Surrogate-model predictions

With surrogate hybrid DFT (HSE06), we obtain for Hf on C's site next to a vacancy of C in 3C-SiC [F-43m] a pair binding energy ((Hf_C-Vac_C)^{2+} from Hf_C^{0} + Vac_C^{2+}, energy cost of separating the pair) of 1.68 eV.

With ML-hybrid DFT (HSE06), we obtain for the chromium–carbon complex (Cr_i–C_O) in monoclinic HfO2 (remark: shallow levels aren't counted) a (2+/4+) transition level above the valence band of 2.17 eV.

With surrogate hybrid DFT (HSE06), we obtain for the fluorine–boron complex (F_i–B_Al) in sapphire (Al2O3) a pair binding energy ((B_Al-F_i)^{3-} from B_Al^{2-} + F_i^{-}, energy cost of separating the pair) of 0.06 eV.

With ML-predicted hybrid DFT (HSE06), we obtain for the sodium–calcium complex (NaGa–CaGa) in wurtzite GaN [P63mc, no. 186] a pair binding energy ((Ca_Ga-Na_Ga)^{+} from Ca_Ga^{0} + Na_Ga^{+}, energy cost of separating the pair) of 1.01 eV.